- BaZrS3 (Pnma): ML-r2SCAN+rVV10 shear modulus of elasticity 37.6 GPa